# Learned estimates of DFT results (not simulated directly)

At the ML-DFT-r2SCAN level, V₃Os/HfO₂ (remark: a learned potential made the glass) shows an ideal work of separation with unrelaxed surfaces of 3.30 J m⁻².
According to ML-DFT-r2SCAN, CaMn/Al₂O₃ (remark: a learned potential made the glass) has an ideal work of separation with unrelaxed surfaces of 2.49 J m⁻².
At the ML-DFT-r2SCAN level, AlTa/Al₂O₃ (remark: a learned potential made the glass) shows an ideal work of separation with unrelaxed surfaces of 1.79 J m⁻².
At the ML-DFT-r2SCAN level, crystalline Mo₃NbC₄/HfO₂ (remark: a learned potential made the glass) shows an ideal work of separation with unrelaxed surfaces of 1.34 J m⁻².